Neural-network predictions for possibly hypothetical materials.

With ML-r2SCAN+rVV10 with HSE06 band edges, we obtain for NbRu(101) (P4/mmm) on ZnTe(110) (F-43m) (remark: this method failed a lab check) a Schottky barrier Φ<sub>n</sub> of 0.75 eV.
With ML-r2SCAN+U and HSE06, we obtain for CaCrF<sub>5</sub> in Immm an ε<sub>s</sub> of 5.51.
Calculations on amorphous As6Si56S27Ti11 with ML-r2SCAN with HSE06's shift (remark: a learned potential made the glass; this method failed a lab check) yield an estimated Tauc band gap of 1.57 eV.
With ML-DFT-r2SCAN, we obtain for La<sub>2</sub>Co<sub>12</sub>P<sub>7</sub> in P-6 a heat of formation of -0.67 eV/atom.
Calculations on the (10-10) surface of SnCO<sub>3</sub> (stannous carbonate) in R-3c (from the bulk band edges) with ML-r2SCAN+U yield an ionization energy of 6.09 eV.
Calculations on the a-SiO<sub>2</sub>/a-HfO<sub>2</sub> heterostructure with a ternary oxide interlayer of 50 cation% Ho and 50 cation% Tm with ML-DFT-r2SCAN (remark: a learned potential made the glass; this method failed a lab check; the HfO2 is largely crystalline) yield a threshold voltage shift ΔV<sub>th</sub> of -0.293 V.
Calculations on Rb<sub>2</sub>NaVCl<sub>6</sub> in Fm-3m with ML-DFT-HSE06 yield an estimated electronic band gap of 2.96 eV.
Calculations on the (010) surface of SrS in Cmc21 (from the bulk band edges) with ML-r2SCAN+rVV10 yield an ionization energy of 4.60 eV.